| Crystal | Space group | Functional | Conduction spin splitting coefficient α [eV Å] |
|---|---|---|---|
| Sr11InSb9 | Iba2, orthorhombic | ML-r²SCAN + SOC | 0.1311 |